Surrogate-model predictions

ML-r2SCAN predicts that As interstitial carrying total charge +3 in LaAlO3 (rhombohedral) has an activation energy for migration of 2 eV.
estimated r2SCAN gives Ge in interstitial configuration in the 0 charge state in β-Ga2O3 an energy barrier for diffusion (excluding formation) of 0.52 eV.
ML-r2SCAN gives Mg_int^+2 in SiC (4H) a migration energy of 2.49 eV.
surrogate r2SCAN predicts that Y migration by the vacancy mechanism in HfO2 (Pca21) (polar orthorhombic, on Hf's site, paired with a vacancy of Hf, charge -5) has a migration barrier of 2.68 eV.
estimated r2SCAN gives B_i, q = +1 in AlN (P63mc) (wurtzite) a migration barrier of 1.28 eV.
ML-HSE06 predicts that W_int [+1] in garnet Y3Al5O12 has a migration barrier of 1.24 eV.
ML-estimated r2SCAN gives Pt(i)^+2 in BN (F-43m) (zinc-blende) an energy barrier for diffusion (excluding formation) of 2.2 eV.
estimated r2SCAN gives Nb_Ge–V_Ge pair carrying total charge -3 in GeO2 (P42/mnm) (rutile) an activation energy for migration of 3.31 eV.
estimated r2SCAN predicts that H in interstitial configuration in NiSi (Pnma) (orthorhombic) has a migration barrier of 0.49 eV.
ML-predicted r2SCAN predicts that Pd(i)^+2 in hexagonal La2O3 has a migration barrier of 1.11 eV.
ML-estimated r2SCAN gives interstitial Ni, q = +2 in C (diamond-cubic) a diffusion barrier of 1.05 eV.
ML-predicted r2SCAN gives the +1 state of P atom at an interstitial site in germanium a hopping barrier for long-range diffusion of 0.41 eV.